# Surrogate-model predictions for materials that may not exist

orthorhombic CaHInO₅Si in P2₁2₁2₁ by ML-DFT-r2SCAN → CBM effective mass 0.43 m_e